# A fitted model's guesses for known or invented materials

Crystal, Symmetry, System, Functional, Remark, Result
Li2O2Pb, I4/mmm, -, ML-DFT (r2SCAN), -, ε_∞ (r2SCAN) 4.95
O4ScTa, I4_1/amd, "neutral tantalum vacancy, at the Ta-rich extreme", ML-DFT (r2SCAN), -, ΔE_f 15.97 eV
B in Ir at 750 K, -, -, ML-DFT (r2SCAN), -, grain-boundary segregation free energy ΔG_seg -1.62 eV
"K0.5Ag0.5Nb0.5Sb0.5O3/PbZrxTi1−xO3 (x = 0.5) heterojunction, coherently strained to (001)-oriented BiScO3", -, -, an ML model of a dielectric-dependent hybrid + spin-orbit coupling, this method failed a lab check, barrier height for electrons going from K0.5Ag0.5Nb0.5Sb0.5O3 to PbZr0.5Ti0.5O3 0.01 eV
GeHoPt5, P4/mmm, -, ML-DFT (r2SCAN), 4f levels left out, predicted bandgap energy 0.00 eV
C3Nb4P3Zr2, C2/c, -, ML-DFT (r2SCAN), -, plasma energy 3.37 eV
monolayer α-In2Se3 (tetrahedral In down) on Ag(111), -, -, ML-r2SCAN+rVV10 with HSE06 band edges, this method failed a lab check, n-type Schottky barrier 0.17 eV
Ge8Mn3O24Ta, I4cm, -, ML-DFT (r2SCAN), -, m_h 3.19 m_0
ordered Si0.5Ge3.5Te2.5S2.5 (10-12) surface, P-3m1, -, ML-DFT-PBEsol, -, work function 4.81 eV
AuH2Hf2, P-6m2, -, ML-DFT (r2SCAN), -, electron-phonon resistivity at 300 K 36.9 μΩ cm
amorphous ZrLaHfOx (Zr:La:Hf = 54:24:22), -, -, ML-r2SCAN+rVV10, a learned potential made the glass, energy of formation ΔE_f -3.73 eV per atom
Sc6Te2Zn, Pnma, -, ML-vdW-DF3-opt2, -, predicted bandgap energy 0.00 eV